Estimates from a network trained on simulations for known or invented materials (not calculations).

ML-r²SCAN+rVV10 gives a (10-13)-oriented surface of AuAl3Se2 in P-3m1, trigonal a surface energy of 0.55 J/m².
ML-PBEsol gives a (110)-oriented surface of Nb4GeS4 in I4/mcm, tetragonal a work function of 5.55 eV.